Estimates, from a fitted model

For each compound: ML-estimated static relative permittivity; ML-estimated thermal conductivity [W/(m K)]
TiGeO4 | 33.3, 4.97
NdLaO3 | 28.7, 2.18
NdGa4Fe3O12 | 20.8, 4.41
EuHfO3 | 23.3, 4.44
PrVS4 | 14.1, 1.54
Ca3Eu2PtO8 | 15.5, 2.56
AsTi2ClO7 | 14.4, 2.55
Ca2O3 | 10.0, 6.2